Estimates from a network trained on simulations for materials that may not exist (not simulated directly).

Within ML-r²SCAN+rVV10, Cs8Au8Se21S3 in P21 is found to have a shear modulus of 6.6 GPa. Within ML-r²SCAN+rVV10, AgScTiTe4 in P4122 is found to have a formation energy of -0.84 eV/atom. a-Si₃₇.₉Ba₄.₂O₁₃.₃N₄₄.₅ was studied in ML-r²SCAN+rVV10 (remark: a learned potential made the glass), where its formation energy equals -1.50 eV/atom. Within ML-r²SCAN, trigonal BaZnCo₂B₂O₆F₂ in #147 (300 K) is found to have an isotopically pure lattice thermal conductivity of 2.69 W/(m K). orthorhombic Pb₃La₂O₆ in #58 was studied in ML-r²SCAN, where its static dielectric constant equals 16.9. Within ML-HSE06 + spin-orbit coupling, the In₀.₁₈₇₅Ga₀.₈₁₂₅As₀.₉₃₇₅Sb₀.₀₆₂₅/In₀.₃₇₅Al₀.₆₂₅As₀.₅Sb₀.₅ heterojunction on CdS(001) (remark: this method failed a lab check) is found to have a hole barrier from the first layer into the second of -0.12 eV. Within ML-HSE06, a Ni interstitial (Niᵢ) in hexagonal CdTe (cadmium(II) telluride) in #181 (remark: further charges may be stable) is found to have a transition level above valence band (+1/0) of 0.58 eV. The (211) face of tetragonal Cu₃Co₂Fe₆Sc₉O₅ in #127 was studied in ML-r²SCAN, where its surface energy equals 1.70 J/m2. The (110) surface of TiAlTc2 in Fm-3m was studied in ML-r²SCAN, where its adsorption energy of NH3 by r2SCAN equals -1.12 eV. Within ML-r²SCAN, a neutral missing Bi atom (v_Bi) in orthorhombic BiCuK₂ in #63 (in the bismuth-rich limit) is found to have a formation energy of 2.95 eV. monolayer SnO on graphite was studied in ML-r²SCAN+rVV10, where its unrelaxed work of separation equals 0.22 J/m². orthorhombic CuMg₃ in #62 was studied in ML-r²SCAN, where its formation energy equals -0.02 eV/atom. cubic ZrTiCd₂O₆ in #225 was studied in ML-r²SCAN, where its hole mass equals 1.70 m_e. amorphous Fe75B9Ti6Cr10 was studied in ML-r²SCAN (remark: a learned potential made the glass; the modulus is about 15% above a fully relaxed glass's), where its Young's modulus equals 142 GPa. Within ML-r²SCAN, amorphous nickel-silicon (45 at.% Ni and 55 at.% Si) (remark: a learned potential made the glass; the modulus is about 15% above a fully relaxed glass's) is found to have a Young's modulus of 142 GPa. monoclinic ZrSc₂MgTe₆ in #12 was studied in ML-r²SCAN, where its electronic permittivity by r2SCAN equals 11.2. Within ML-r²SCAN+rVV10 with HSE06 band edges, C2/m TaAs2(100) on Cc Cu2SnS3(010) (remark: this method failed a lab check) is found to have an electron barrier of -0.03 eV. Si migration by the interstitial mechanism in HfSi in Cmcm (path: the easiest) was studied in ML-r²SCAN on a learned potential's paths, where its migration barrier equals 1.04 eV. Within ML-r²SCAN+rVV10 with HSE06 band edges, Pt (111) on β-YF3-structured YF₃ (001) is found to have an electron barrier of 5.49 eV. hexagonal Ni₃La in #194 was studied in ML-r²SCAN, where its shear modulus equals 35.7 GPa. Within ML-r²SCAN+rVV10, the (001) face of tetragonal Sr₈Si₇SnP₁₆ in #139 (from the bulk band edges) is found to have an ionization energy of 4.71 eV. Within ML-r²SCAN, tetragonal InY₂Ca in #123 is found to have a shear modulus of 27.6 GPa. CuV3O8 in P-1 was studied in ML-r²SCAN, where its formation energy equals -2.23 eV/atom. triclinic C₁₆H₁₅HfClP₂O₂S in #2 was studied in ML-HSE06, where its predicted band gap equals 3.88 eV.